According to ML-r2SCAN+rVV10, Ag5Ba2In3 in Ibam has an E_coh of 3.1 eV/atom.